Machine-learning estimates for real and hypothetical materials.

With an ML model of a learned potential, we obtain for Sr0.46Si0.27Y0.27O1.41 glass a density of 4.20 g/cm³.
With ML-r²SCAN+rVV10, we obtain for an orthorhombic Mo2C(101)/proustite Ag3AsS3(11-20) stack (remark: this method failed a lab check) a work of separation of 2.77 J/m².
Calculations on the Y3PuGe3(01-15) surface [R3c, #161] with ML-r²SCAN yield a work function of 3.28 eV.
Calculations on Au4In3Sn5 [P-43m, #215] with ML-r²SCAN yield a shear modulus of 17.1 GPa.